Machine-learning estimates, not calculations

Within ML-hybrid DFT (HSE06), a pair made of an In atom occupying a Ga lattice site and a Sb atom occupying a Ga lattice site in monoclinic gallia is found to have a complex binding energy (EF at the CBM, positive = bound) of 0.03 eV.
Within ML-estimated hybrid DFT (HSE06), a pair made of the O vacancy and C in an interstitial position in θ-aluminium oxide is found to have a complex binding energy (V_O⁰ + C_i⁺¹ ⇌ (V_O–C_i)⁺¹, positive = bound) of 2.42 eV.